This document contains no calculations or measurements, only machine-learned estimates of what each named method would give. Some random noise has been added.

The table lists the ML-HSE pairing energy (positive = bound) for neutral defects for interstitial O next to interstitial Zn in zinc-blende SiGe (F-43m, an ordered alloy) as about 1.2 eV.
Question: For Li on Ga's site next to interstitial Sc in zinc-blende GaP (F-43m), what is the binding energy (energy cost of separating the pair) for neutral defects in ML-HSE? Answer: 3.6 eV.
This section concerns O at an interstitial site held at a vacancy whose nearest neighbours include one N in Ge, whose trap binding energy (last interstitial only, all species neutral, positive if trapped) in ML-HSE is 1.94 eV.
Density functional theory with ML-r²SCAN puts the dopant segregation energy (best interface site relative to the semiconductor interior, negative if the interface is preferred) for the F interstitial at the boundary between silicon (111) and a film of VIr$_3$ (remark: an idealized interface) at about -0.8 eV.
This section concerns a Ru(Si)-Clᵢ pair in Si, whose pair binding energy for neutral pair from neutral constituents (energy cost of separating the pair) in ML-HSE is 0.7 eV.
Entry for a film of gold (001) on anti-CdI2-structured diniobium carbide (01$\bar{1}$2) with Cl at a coverage of 1.07 ML at the interface (remark: this method has passed no lab check, and failed one on pairs that react): ML-r²SCAN+rVV10 relaxed work of separation (cost per unit area of detaching the film, with the impurity on the more favourable face) = 0.4 J m-2.
Within the ML-r²SCAN approximation, the segregation energy per dopant atom for the lanthanum monogermanide/silicon (110) heterointerface hosting a single B atom replacing Si (remark: an idealized interface) takes the value about -0.83 eV.
The ML-HSE data give the binding energy for neutral defects (> 0 is attractive) for a complex of an Ag-on-Si substitution and an O-on-C substitution in 4H-silicon carbide as about 4.35 eV.
Result for one Au atom in an interstitial position at the interface of TiNi$_2$Ga (relaxed from COD 1522461) on SiGe (100) (remark: an idealized interface), ML-r²SCAN level, segregation energy (negative when the best interface site is more stable than a site inside the semiconductor): -1.6 eV.
